Estimates from a network trained on simulations.

We ran ML-r²SCAN+rVV10 on La3BiS6 in P21/m (at 300 K) and found that its frequency below which heat is carried (90%) is 141 cm-1.
When monoclinic CaIn3Ga2Te8Cl in P21 (300 K) is calculated with ML-r²SCAN+rVV10, the frequency below which heat is carried (90%) is 59.9 cm-1.